These calculated values have been blurred a little, so none is exact.

The valence band discontinuity ΔEv (positive if higher in WSi2N4) obtained with approximate r2SCAN+rVV10 with HSE06 band edges for arsenene/WSi2N4 bilayer (remark: this method failed a lab check: barrier for holes) is about -0.37 eV.
The approximate r2SCAN+rVV10 with HSE06 band edges value of the valence band discontinuity ΔEv (positive if higher in In2Se3-up) for ZrSSe/In2Se3-up bilayer (remark: this method failed a lab check: barrier for holes) is -0.12 eV.
The approximate r2SCAN+rVV10 with HSE06 band edges number for the valence band discontinuity ΔEv (positive if higher in HfSSe) of tin diselenide/HfSSe bilayer (remark: this method failed a lab check: barrier for holes) is 0.5 eV.
Within the approximate r2SCAN+rVV10 with HSE06 band edges approximation, the valence band discontinuity ΔEv (positive if higher in phosphorene) for hafnium nitride bromide/phosphorene bilayer (remark: this method failed a lab check: barrier for holes) takes the value 1.73 eV.
The short answer is that the approximate r2SCAN+rVV10 with HSE06 band edges valence band discontinuity ΔEv (positive if higher in WSSe) for Mo0.5W0.5Te2/WSSe bilayer (remark: this method failed a lab check: barrier for holes) is 0.1 eV.
The value we adopt for the approximate r2SCAN+rVV10 with HSE06 band edges valence band discontinuity ΔEv (positive if higher in ZnPS3) of GeBi2Te4 on ZnPS3 (remark: this method failed a lab check: barrier for holes) is about -0.75 eV.
Entry for zirconium diselenide/PtSTe bilayer (remark: unreliable, as it has next to no gap; this method failed a lab check: barrier for holes): approximate r2SCAN+rVV10 with HSE06 band edges valence band discontinuity ΔEv (positive if higher in PtSTe) = 0.81 eV.
The approximate r2SCAN+rVV10 with HSE06 band edges valence band discontinuity ΔEv (positive if higher in ZrNI) for platinum ditelluride/zirconium nitride iodide bilayer (remark: this method failed a lab check: barrier for holes) is -1.0 eV.
The table lists the approximate r2SCAN+rVV10 with HSE06 band edges valence band discontinuity ΔEv (positive if higher in MoSeS) for MoSTe/molybdenum sulfide selenide bilayer (remark: this method failed a lab check: barrier for holes) as -1.4 eV.
For hafnium diselenide/lead iodide bilayer (remark: this method failed a lab check: barrier for holes), the valence band discontinuity ΔEv (positive if higher in PbI2) at the approximate r2SCAN+rVV10 with HSE06 band edges level of theory is about -1.02 eV.
Using approximate r2SCAN+rVV10 with HSE06 band edges, we find that the valence band discontinuity ΔEv (positive if higher in GaSe) for MoO3 on GaSe (remark: unreliable, as it has next to no gap; this method failed a lab check: barrier for holes) is 1.96 eV.
For the valence band discontinuity ΔEv (positive if higher in WSe2) of Mo0.75W0.25S2 on WSe2 (remark: this method failed a lab check: barrier for holes), approximate r2SCAN+rVV10 with HSE06 band edges yields 0.5 eV.
According to approximate r2SCAN+rVV10 with HSE06 band edges, the valence band discontinuity ΔEv (positive if higher in SnS2) for MoTeSe on SnS2 (remark: this method failed a lab check: barrier for holes) equals about -1.5 eV.
